Rough figures, taken from calculations and perturbed at random.

Applied to Ru2B3 in contact with 4H-SiC(0001) (remark: this method failed its lab check), approximate r2SCAN with HSE06 band edges gives the φBn as about -0.01 eV.
The φBn that approximate r2SCAN+rVV10 with HSE06 band edges assigns to a Mo(110) coating on HfSiO4(100) (zircon type) is about 2.63 eV.
We consider the Sb(0001)–1L-MoTe2 interface (remark: this method failed a lab check: a barrier's change between two contacts, against spectra), for which the approximate r2SCAN+rVV10 with HSE06 band edges φBn is 0.5 eV.
Using approximate r2SCAN+rVV10 with HSE06 band edges, we find that the φBn for a hexagonal NbSe2(0001)/cubic InP(110) stack (remark: this method failed a lab check: a barrier's change between two metals on one substrate) is 0.53 eV.
The approximate r2SCAN with HSE06 band edges value of the φBn for WSi2 on Si(110), with segregated Sc (remark: this method failed its lab check) is about 0.50 eV.
Within the approximate r2SCAN with hybrid band edges approximation, the CBM of the insulator relative to the semiconductor for Be2Y2O5 on a GaN substrate (remark: a learned potential made the glass; this method failed a lab check: barrier for electrons) takes the value 1.7 eV.
We report the approximate r2SCAN with HSE06 band edges φBn for Sb on AlGaSb2(001) (remark: this method failed a lab check: a barrier's change between two contacts on one III–V crystal; this method failed a lab check: a barrier's change between two nitrides or other such compounds on Si or Ge) as 0.73 eV.
